Surrogate-model predictions for materials that may not exist (not first-principles results)

Task: estimate the ML-r2SCAN meta-GGA result for amorphous Al₂O₃ with a crystalline Y metal gate (remark: a learned potential made the glass).
Answer: unrelaxed W_sep 4.40 J/m^2